ML estimates for materials that may not exist (not simulated directly)

When Sr2UF8 in I4/mmm is calculated with ML-r2SCAN+U shifted to the HSE06 gap, the estimated onset above band gap is 2.560 eV.

When V$_{2}$N in No. 194 is calculated with ML-r2SCAN+rVV10, the states at Fermi level is 0.65 per eV per atom.

When Cs3Ca3AlSb2N2 in P21/c is calculated with ML-r2SCAN + spin-orbit coupling, the r2SCAN gap with the coupling is 1.29 eV.

We ran ML-r²SCAN on the Ba$_{2}$Si(111) surface in No. 225 (from the bulk band edges) and found that its electron affinity is 1.86 eV.